At the ML-HSE06 level, Pb on Bi's site in YBiF6 (space group Fm-3m) (remark: further charges may be stable) shows a (−/0) level relative to the valence band maximum of 1.7 eV.
According to ML-r2SCAN, the CoSi₂/CdTe(110) interface has an interfacial energy γ of 1.6 J/m^2.
According to ML-r2SCAN, the (01-18) surface of Tm4N3Zn (space group R-3m) has a work function Φ of 2.7 eV.
According to ML-r2SCAN, monoclinic Sr₂In₄Ga₄Ni₇ (space group P2₁/m) has a plasma energy of 3.5 eV.
According to ML-r2SCAN, trigonal Zn₃₂Ta₁₅SbO₇₂ (space group P3) has a shear modulus of 62 GPa.
According to ML-r2SCAN, amorphous Ge35As6Se39Te20 (remark: a learned potential made the glass) has a zero-frequency dielectric constant of 15.
According to ML-RPBE, the (001) orthorhombic FeCo₂Sb₄ surface (space group Pmmn) has a RPBE ΔE_ads(*O) of 0.7 eV.
According to ML-r²SCAN+rVV10, the TiAl-terminated Ti₃AlN(001) (antiperovskite structure)–CuZn(110) interface (remark: this method failed a lab check) has an interfacial cleavage energy of 2.9 J/m^2.
According to ML-r²SCAN+U and HSE06, monoclinic TiFe₂NiF₁₀ (space group Cm) has a total (electronic + ionic) dielectric constant of 7.
At the ML-r²SCAN+rVV10 level, trigonal Tl₂SnTe₂S₆ (space group P3̄) (T/K = 300) shows a lattice thermal conductivity without isotope scattering of 0.6 W/mK.
At the ML-r2SCAN level, Au alloyed with Ga (T = 900 K) shows a ΔG_seg (bulk → GB) of -0.3 eV.
According to ML-PBEsol, Mo5Si3 (space group I4/mcm) has an estimated bandgap of 0.0 eV.